Estimated by a model fitted to DFT

1. diamond (carbon), Al–Cl complex (Al_C–Cl_i): ML-estimated HSE06 hybrid DFT E_bind (energy cost of separating the pair) for EF at the VBM 1.82 eV
2. alpha-beryllia, P–S complex (P_O–S_O): ML-estimated HSE06 hybrid DFT (remark: shallow levels aren't counted) (0/−1) thermodynamic transition level above the valence band edge 3.8 eV